Output of a DFT surrogate for materials that may not exist (not calculations).

At the ML-DFT (PBEsol) level, the (101) surface of Ti2FeAl2 (I41/amd) shows a surface energy γ of 2.15 J/m2.